Surrogate-model predictions:

ML-r2SCAN run on Tl2SiO3 in P4/n, (001) surface finished: ionization energy = 5.06 eV
ML-r2SCAN+rVV10 run on Au(001)/Ti-ended Ti₂SnC(0001) (remark: this method failed a lab check) finished: work of interfacial separation per unit area = 4.49 J/m^2
ML-r2SCAN+rVV10 with HSE06 band edges run on monolayer SnS2 on ZrSiS (remark: this method failed a lab check) finished: electron injection barrier = 0.26 eV
ML-r2SCAN+rVV10 run on rhombohedral Bi₂Te₃(0001) covered by monoclinic MoTe₂(001) (remark: this method failed a lab check) finished: interface separation energy = 0.28 J/m^2
ML-r2SCAN+rVV10 run on MgTaO3 in Pnma finished: formation energy = -2.90 eV atom⁻¹
ML-HSE06 run on PbC₄O₄ in I4₁/amd finished: optical permittivity ε_opt = 3.48
ML-r2SCAN+rVV10 run on amorphous Si91In9 oxide (remark: a learned potential made the glass) finished: mass density = 2.55 g/cm³
ML-r2SCAN+rVV10 run on cubic LaAlO₃(110) covered by tetragonal Ca₂ZnN₂(001) (remark: this method failed a lab check) finished: interface separation energy = 0.83 J/m^2